Estimated by a model fitted to DFT

{"formula": "polar orthorhombic HfO2", "sg": "Pca21", "case": "N_O-V_O", "xc": "ML-HSE06", "binding energy (positive if they attract) (between neutral defects) [eV]": 2.37}
{"formula": "diamond cubic Si", "sg": "Fd-3m", "case": "B on Si's site next to S on Si's site", "xc": "ML-HSE06", "binding energy (positive if they attract) (B_Si(-1) + S_Si(+2) → B_Si–S_Si(+1)) [eV]": 0.8}
{"formula": "wurtzite AlN", "case": "As_N-Sn_Al", "xc": "ML-HSE06", "binding energy (positive if they attract) (Fermi level at mid-gap) [eV]": 0.24}
{"formula": "4H-SiC", "sg": "P63mc", "case": "Sc_Si-N_i", "xc": "ML-predicted HSE06", "binding energy (positive if they attract) (Sc_Si(0) + N_i(+1) → Sc_Si–N_i(+1)) [eV]": 1.35}